Task: estimate the ML-r²SCAN result for CdSiAsP [Cc, #9].
Answer: ionic part of the relative permittivity 2.35

Q: What does ML-r²SCAN+rVV10 give for a-Al33.3Si6.6Hf1.2O45.3N13.5 (remark: a learned potential made the glass)?
A: The average bond distance is 1.817 angstrom.